Estimates, from a fitted model

Columns: ML-estimated band gap [electronvolts]; ML-estimated high-frequency relative permittivity; ML-estimated total thermal conductivity [W/(cm K)]
Ag2Cd3Se4 1.2 7.2 0.0088
Cu3NaSn2S1.2O4.8 1.6 5.7 0.0158
ScCr25O39 3.2 5.8 0.106
H2C2.8Li1.2O3 3.8 2.62 0.0261
SeBi2Br2O11 3.8 4.22 0.0102
Mn0.92Cd0.08Ga2Se4 2.5 6.5 0.0249
K5Sn2Cl13 4.1 2.65 0.0093
La2.4Pr0.6InGe0.5S7 2.3 6.6 0.0081
K1.54Cu0.3Ti7.7O16 2.9 4.73 0.0238
Cs2SI6 1.6 5.8 0.0052
Be2.4Ca0.6N2 3.6 4.32 0.098
Sb0.51Bi0.49SI 1.7 9.8 0.0068
Zn0.95Hg0.05Se 2.3 6.2 0.0489
La2CrV0.95Al0.05O7 2.1 4.53 0.0241
InAg1.75Sb5.75Se10.75S0.25 1.0 14.1 0.0052
GaSbRu 0.28 16.2 0.112
Ca2DyInTe5 1.4 7.8 0.0079
FeS3 1.1 12.0 0.074
Ba2ZrAg2S5 1.7 6.7 0.0064
SrNd3Ga5O13 4.6 3.75 0.0245
CoBr3 1.8 5.2 0.0128
Sr0.97Ba0.03Ag2SnS4 1.6 6.1 0.0060
Tb0.9Ho0.1CrO3 (Pnma) 3.2 4.66 0.0364
Sb1.88Fe0.12O3 2.5 4.82 0.0184